Values estimated by a neural network (not calculations):

a-(SnO2)0.743(Bi2O3)0.198(GeO2)0.06 | ML-r2SCAN+rVV10 (remark: a learned potential made the glass) | mean bond length ⟨d⟩ 2.133 angstrom
amorphous Al41Si31Y28 oxynitride with 54% N | ML-r2SCAN+rVV10 (remark: a learned potential made the glass) | mean bond length ⟨d⟩ 2.001 angstrom